Estimated by a model fitted to DFT

When R-3m B13C2(0001) on Pm-3m ZrIr3(111) is calculated with ML-r²SCAN+rVV10, the ideal work of separation (W$_{sep}$) is 5.86 J/m².

When cubic NbC(100) with a tetragonal InBi(001) overlayer is calculated with ML-r²SCAN+rVV10, the ideal work of separation (W$_{sep}$) is 0.76 J/m².

We ran ML-r²SCAN+rVV10 on hexagonal MoN(10$\bar{1}$0) with a cubic HoTl(100) overlayer and found that its ideal work of separation (W$_{sep}$) is 3.71 J/m².

We ran ML-r²SCAN+rVV10 on Imma Ca3GeO(110) on P63/mmc WSe2(0001) and found that its ideal work of separation (W$_{sep}$) is 0.7 J/m².

When Mn5Si3-type Y$_5$Si$_3$(10$\bar{1}$0) with a L12 ThRh$_3$(100) overlayer is calculated with ML-r²SCAN+rVV10, the ideal work of separation (W$_{sep}$) is 4.88 J/m².

When cubic MgTe$_2$(100) with a cubic Sr$_3$SnO(100) overlayer is calculated with ML-r²SCAN+rVV10 (remark: this method failed a lab check: work of separation), the ideal work of separation (W$_{sep}$) is 2.04 J/m².

We ran ML-r²SCAN+rVV10 on rhombohedral CaCO$_3$(0001) with a hexagonal Pm(0001) overlayer (remark: this method failed a lab check: work of separation) and found that its ideal work of separation (W$_{sep}$) is 1.06 J/m².

When trigonal V$_6$C$_5$(0001) with a face-centered cubic Pt(100) overlayer is calculated with ML-r²SCAN+rVV10, the ideal work of separation (W$_{sep}$) is 5.19 J/m².

When Fm-3m Rh(110) on P-3m1 SiTe2(01-11) is calculated with ML-r²SCAN+rVV10, the ideal work of separation (W$_{sep}$) is 3.32 J/m².

We ran ML-r²SCAN+rVV10 on tetragonal VNi$_3$(101) with a B2 NdHg(110) overlayer and found that its ideal work of separation (W$_{sep}$) is 3.4 J/m².

When Cmcm CrB(111) on Fm-3m Pb(100) is calculated with ML-r²SCAN+rVV10, the ideal work of separation (W$_{sep}$) is 1.72 J/m².

We ran ML-r²SCAN+rVV10 on cubic KMgF$_3$(100) with a monoclinic Te$_2$O$_5$(001) overlayer and found that its ideal work of separation (W$_{sep}$) is 0.39 J/m².

When tetragonal SnO$_2$(101) with an orthorhombic Ag$_3$Sn(001) overlayer is calculated with ML-r²SCAN+rVV10 (remark: this method failed a lab check: work of separation), the ideal work of separation (W$_{sep}$) is 1.13 J/m².

When cubic SrTl(110) with a rhombohedral Pd$_{20}$Te$_7$(01$\bar{1}$2) overlayer is calculated with ML-r²SCAN+rVV10, the ideal work of separation (W$_{sep}$) is 1.95 J/m².

We ran ML-r²SCAN+rVV10 on R-3m Sb(0001) on Pm-3m PaIr3(111) and found that its ideal work of separation (W$_{sep}$) is 2.05 J/m².

We ran ML-r²SCAN+rVV10 on C2/m Ta2Te3(20-1) on P63/mmc Cr2AlC(10-10) and found that its ideal work of separation (W$_{sep}$) is 0.55 J/m².

When rhombohedral MgCN$_2$(01$\bar{1}$2) with a tetragonal Hf$_2$Ge(101) overlayer is calculated with ML-r²SCAN+rVV10 (remark: this method failed a lab check: work of separation), the ideal work of separation (W$_{sep}$) is 1.07 J/m².

We ran ML-r²SCAN+rVV10 on cubic LaRu$_2$(100) with a hexagonal Mg(10$\bar{1}$0) overlayer and found that its ideal work of separation (W$_{sep}$) is 2.45 J/m².

When WSi$_2$(101) with an Ir(001) overlayer is calculated with ML-r²SCAN+rVV10 (remark: this method has passed no lab check, and failed one on pairs that react), the separation work is 5.07 J/m².

When bcc Cs(110) with an orthorhombic CoGe$_2$(201) overlayer is calculated with ML-r²SCAN+rVV10, the ideal work of separation (W$_{sep}$) is 0.93 J/m².

When trigonal GeO$_2$(10$\bar{1}$0) with a hexagonal Pr(0001) overlayer is calculated with ML-r²SCAN+rVV10 (remark: this method failed a lab check: work of separation), the ideal work of separation (W$_{sep}$) is 3.56 J/m².

When Ti-ended TiB$_2$(0001) with an Ag(001) overlayer is calculated with ML-r²SCAN+rVV10 (remark: this method has passed no lab check, and failed one on pairs that react), the separation work is 3.33 J/m².

We ran ML-r²SCAN+rVV10 on YAlO$_3$(001) with a Mo(110) overlayer (remark: this method failed a lab check: a work of adhesion's change between two substrates) and found that its separation work is 1.99 J/m².

When Pm-3n Nb3Au(110) on Pm-3m SrMnO3(110) is calculated with ML-r²SCAN+rVV10 (remark: this method failed a lab check: work of separation), the ideal work of separation (W$_{sep}$) is 3.9 J/m².

We ran ML-r²SCAN+rVV10 on rutile-type IrO$_2$(100) with a D03 Fe$_3$Si(110) overlayer and found that its ideal work of separation (W$_{sep}$) is 3.74 J/m².

We ran ML-r²SCAN+rVV10 on tetragonal CdGeAs$_2$(100) with a tetragonal Ba$_2$CaWO$_6$(110) overlayer and found that its ideal work of separation (W$_{sep}$) is 1.32 J/m².

We ran ML-r²SCAN+rVV10 on α-cristobalite-structured SiO$_2$(001) with a CuAu(101) overlayer (remark: this method failed a lab check: a work of adhesion's change between two substrates) and found that its separation work is 1.35 J/m².

When Ir(111) on TaN-ended Ta2N(−12−11) (ε-Fe2N structure) is calculated with ML-r²SCAN+rVV10 (remark: this method has passed no lab check, and failed one on pairs that react), the separation work is 5.24 J/m².

We ran ML-r²SCAN+rVV10 on hexagonal Pt$_2$Si$_3$(0001) with a MgCu2-type YNi$_2$(100) overlayer and found that its ideal work of separation (W$_{sep}$) is 3.58 J/m².

We ran ML-r²SCAN+rVV10 on cubic GaP(110) with a tetragonal TaTe$_4$(110) overlayer (remark: this method failed a lab check: work of separation) and found that its ideal work of separation (W$_{sep}$) is 0.54 J/m².

We ran ML-r²SCAN+rVV10 on P6/mmm NbB2(0001) on Pmc21 AlGaN2(010) [wurtzite (10-10)] (remark: this method failed a lab check: work of separation) and found that its ideal work of separation (W$_{sep}$) is 3.2 J/m².

We ran ML-r²SCAN+rVV10 on W$_2$C(111) with a Fe(110) overlayer (remark: this method has passed no lab check, and failed one on pairs that react) and found that its separation work is 4.2 J/m².